Surrogate-model predictions for real and hypothetical materials (not simulated directly)

When La0.88P0.12Ox glass is calculated with ML-r²SCAN+rVV10 (remark: a learned potential made the glass), the mass density ρm is 5.94 g/cm^3.
We ran ML-r²SCAN with hybrid band edges on amorphous Nb1O1.82N0.45 on monolayer WSe2 (remark: a learned potential made the glass; this method failed a lab check) and found that its ΔEc (Nb1O1.82N0.45 relative to WSe2) is -0.64 eV.
When a NbAs(001) contact on MgB7(010) is calculated with ML-r²SCAN+rVV10 with HSE06 band edges (remark: this method failed a lab check), the barrier height ΦBn is 1.00 eV.
We ran ML-RPBE on the (001) NbO5P surface (Pnma, No. 62) and found that its E_ads(O) from RPBE is 3.25 eV.
When LaMgPdIn2 (I-4m2) is calculated with ML-r²SCAN, the predicted bandgap energy is 0.00 eV.
When amorphous Ni45P28Co19Al8 is calculated with ML-r²SCAN (remark: a learned potential made the glass), the energy of formation is -0.38 eV/atom.
We ran ML-HSE on a strontium substitutional on silver in ordered AgGa0.5Al0.5S2 (I-4, No. 82) (remark: further charges may be stable) and found that its (0/+) donor level above the valence band is 2.70 eV.
We ran an ML model of a dielectric-dependent hybrid + SOC on Ba0.5Sr0.5HfO3/La0.5Y0.5ScO3 on SrSnO3(001) (remark: this method failed a lab check) and found that its valence band offset (Ba0.5Sr0.5HfO3 relative to La0.5Y0.5ScO3) is -0.51 eV.